{"compound": "Ti2Pd3–β-Ga2O3(100) interface", "method": "ML-r2SCAN with HSE06 band edges", "remark": "this method failed a lab check", "electron barrier [eV]": 0.24}
{"compound": "CrSi on Si(111)", "method": "ML-r2SCAN with HSE06 band edges", "remark": "this method failed a lab check", "electron barrier [eV]": 0.49}
{"compound": "RhTe–GaAs(001) interface", "method": "ML-r2SCAN with HSE06 band edges", "remark": "this method failed a lab check", "electron barrier [eV]": 0.80}
{"compound": "Ti on BP(001)", "method": "ML-r2SCAN with HSE06 band edges", "remark": "this method failed a lab check", "electron barrier [eV]": 0.79}
{"compound": "ZrNi2Si2 on InGaAs2(001)", "method": "ML-r2SCAN with HSE06 band edges", "remark": "this method failed a lab check", "electron barrier [eV]": -0.02}
{"compound": "NiAl on c-BN(110)", "method": "ML-r2SCAN with HSE06 band edges", "remark": "this method failed a lab check", "electron barrier [eV]": 2.74}
{"compound": "LaS–AlGaSb2(001) interface", "method": "ML-r2SCAN with HSE06 band edges", "remark": "this method failed a lab check", "electron barrier [eV]": 0.59}
{"compound": "NiSb on Ge(111)", "method": "ML-r2SCAN with HSE06 band edges", "remark": "this method failed a lab check", "electron barrier [eV]": 0.64}
{"compound": "PdGe on GaP(001)", "method": "ML-r2SCAN with HSE06 band edges", "remark": "this method failed a lab check", "electron barrier [eV]": 1.33}
{"compound": "YZn3–4H-SiC(000-1) interface", "method": "ML-r2SCAN with HSE06 band edges", "remark": "this method failed a lab check", "electron barrier [eV]": 2.10}
{"compound": "SrSi–InAlAs2(001) interface", "method": "ML-r2SCAN with HSE06 band edges", "remark": "this method failed a lab check", "electron barrier [eV]": 0.24}
{"compound": "PtSn4–Ge(111) interface", "method": "ML-r2SCAN with HSE06 band edges", "remark": "this method failed a lab check", "electron barrier [eV]": 0.69}
{"compound": "Mo3Os–InP(001) interface", "method": "ML-r2SCAN with HSE06 band edges", "remark": "this method failed a lab check", "electron barrier [eV]": 0.39}
{"compound": "ErSb–Si(111) interface", "method": "ML-r2SCAN with HSE06 band edges", "remark": "this method failed a lab check; 4f levels left out", "electron barrier [eV]": 0.40}
{"compound": "Ir2P–AlGaAs2(001) interface", "method": "ML-r2SCAN with HSE06 band edges", "remark": "this method failed a lab check", "electron barrier [eV]": 0.88}
{"compound": "Nb3Au2–GaN(10-10) interface", "method": "ML-r2SCAN with HSE06 band edges", "remark": "this method failed a lab check", "electron barrier [eV]": 0.78}